These calculated values have been blurred a little, so none is exact.

Approximate HSE06 puts the binding energy of the complex (neutral pair from neutral constituents, positive means attraction) for F on O's site next to Si on Zr's site in monoclinic ZrO2 (P21/c) at about 0.7 eV.
Within the approximate HSE06 approximation, the binding energy of the complex (neutral pair from neutral constituents, positive means attraction) for interstitial nitrogen next to interstitial carbon in c-elemental silicon takes the value about 3.69 eV.
Evaluating the binding energy of the complex (neutral pair from neutral constituents, positive means attraction) for interstitial fluorine next to gallium-site boron in hexagonal gallium mononitride (remark: B_Ga–F_i can rearrange into a lower defect; F_i can rearrange into a lower defect) with approximate HSE06 gives about 1.1 eV.
For the binding energy of the complex (neutral pair from neutral constituents, positive means attraction) of interstitial hydrogen next to boron-site silicon in c-boron nitride, approximate HSE06 yields 4.2 eV.
Result for zirconium-site lanthanum next to zirconium-site germanium in monoclinic zirconium(IV) oxide (P2_1/c), approximate HSE06 level, binding energy of the complex (neutral pair from neutral constituents, positive means attraction): 0.29 eV.
For magnesium-site titanium next to oxygen-site fluorine in rock-salt magnesium monoxide, the binding energy of the complex (neutral pair from neutral constituents, positive means attraction) at the approximate HSE06 level of theory is about 0.08 eV.
When As on Si's site next to Se on Si's site in diamond cubic Si (Fd-3m) is treated with approximate HSE06, the binding energy of the complex (neutral pair from neutral constituents, positive means attraction) is 1.53 eV.
According to approximate HSE06, the binding energy of the complex (neutral pair from neutral constituents, positive means attraction) for Mg on Zn's site next to interstitial O in InGaZnO4 (P2/m, an ordered alloy) equals -0.64 eV.
Going by approximate HSE06, the binding energy of the complex (neutral pair from neutral constituents, positive means attraction) for silicon-site carbon next to silicon-site carbon in zinc-blende SiGe (F-43m, ordered alloy) (remark: C_Si–C_Si can rearrange into a lower defect; C_Si(0) can rearrange into a lower defect) should be -0.03 eV.
The approximate HSE06 result for the binding energy of the complex (neutral pair from neutral constituents, positive means attraction) of gallium-site indium next to gallium-site boron in hexagonal gallium mononitride is -0.36 eV.
The approximate HSE06 value of the binding energy of the complex (neutral pair from neutral constituents, positive means attraction) for interstitial beryllium next to gallium-site beryllium in hexagonal gallium mononitride is about 4.89 eV.
Evaluating the binding energy of the complex (neutral pair from neutral constituents, positive means attraction) for C on O's site next to F on O's site in alpha-Al2O3 (R-3c) with approximate HSE06 gives 5.14 eV.
According to approximate HSE06, the binding energy of the complex (neutral pair from neutral constituents, positive means attraction) for C on N's site next to Ca on Ga's site in wurtzite GaN (P63mc) equals 0.7 eV.
Our approximate HSE06 estimate of the binding energy of the complex (neutral pair from neutral constituents, positive means attraction) for gallium-site zinc next to gallium-site beryllium in zinc-blende gallium(III) antimonide (F-43m) is about -0.13 eV.
The short answer is that the approximate HSE06 binding energy of the complex (neutral pair from neutral constituents, positive means attraction) for interstitial hydrogen next to hafnium-site yttrium in hafnon (hafnium(IV) silicate) is about 6.00 eV.
